Estimated by a model fitted to DFT

Calculations on a complex of a P atom occupying an Al site and Y in place of one Al atom in α-Al2O3 (space group R-3c) with ML-HSE06 yield a complex binding energy for total charge 0 of 0.47 eV. With ML-predicted HSE06, we obtain for the first-neighbour pair formed by the W monovacancy and the Zr_W substitutional defect in 2H-WS2 (space group P63/mmc) a binding energy of the complex formed via Zr_W(-1) + v_W(0) → Zr_W–v_W(-1) of 1.23 eV. Calculations on Mn on Ga's site next to interstitial Co in wurtzite GaN with ML-HSE06 yield a binding energy associated with Mn_Ga(0) + Co_i(+2) → Mn_Ga–Co_i(+2) of 0.85 eV. With ML-HSE06, we obtain for the F_S-W_Zn pair in zinc-blende ZnS a complex binding energy with E_F at the valence band's top of -0.64 eV.